{"formula": "Al", "case": "dilute Ba impurity", "xc": "ML-r2SCAN", "solution energy E_sol (elemental solute reference) [eV]": 3.25}
{"formula": "MgFeSiO4", "sg": "Pnma", "xc": "ML-HSE06", "optical dielectric constant": 3.02}
{"formula": "AuBr6Mn2", "sg": "P-31m", "xc": "ML-HSE06", "predicted bandgap [eV]": 0.11}
{"formula": "As3Au9Bi4Cu4S18", "sg": "Ama2", "case": "v_S, growth conditions giving the lowest defect formation energy", "xc": "ML-r2SCAN+rVV10 with HSE06 band edges", "remark": "further charges may be stable", "E_form (E_F at midgap) [eV]": 0.86}
{"formula": "Hg2Cd3SeTe4", "sg": "I-4m2", "case": "(1110) surface", "xc": "ML-r2SCAN+rVV10", "surface energy γ [J/m^2]": 0.33}
{"formula": "MoC(10−10) (tungsten carbide structure)/Pt3Sn(111) interface", "xc": "ML-r2SCAN+rVV10", "remark": "this method failed a lab check", "work of separation W_sep [J/m^2]": 3.46}
{"formula": "P3SSc8Te3", "sg": "R3m", "xc": "ML-r2SCAN", "electron-phonon resistivity at 300 K [μΩ-cm]": 57}
{"formula": "BaBiO6TeTl", "sg": "Cmm2", "case": "(110) surface plane", "xc": "ML-r2SCAN+rVV10", "surface energy γ [J/m^2]": 0.70}
{"formula": "BaCu4Te3", "sg": "Cmcm", "xc": "ML-r2SCAN", "shear modulus G [GPa]": 17.9}
{"formula": "InIr2Nb6", "sg": "C2/m", "xc": "ML-r2SCAN", "plasma frequency [eV]": 3.43}
{"formula": "Ba3Mn2O12Si3", "sg": "I4_1/a", "xc": "ML-r2SCAN+U", "shear modulus G [GPa]": 45.0}
{"formula": "CuMgScSe3", "sg": "P2_1/m", "xc": "ML-r2SCAN", "bulk modulus B_0 [GPa]": 61}
{"formula": "BaZnSb2O5", "sg": "P-1", "case": "Ba migration by the vacancy mechanism, charge: 1, path: the easiest", "xc": "ML-r2SCAN on a learned potential's paths", "activation barrier for hopping [eV]": 1.34}
{"formula": "Ba3H10Ra2", "sg": "Ima2", "xc": "ML-r2SCAN", "shear modulus G [GPa]": 17.9}
{"formula": "CaCo2F8Pb", "sg": "P4/mcc", "xc": "ML-r2SCAN+U", "shear modulus G [GPa]": 28.9}
{"formula": "junction between In0.75Al0.1875Ga0.0625Sb and InAlSb (75% In) (substrate: InSb(001))", "xc": "ML-HSE06 + SOC", "remark": "this method failed a lab check", "VBM of In0.75Al0.1875Ga0.0625Sb relative to In0.75Al0.25Sb [eV]": 0.03}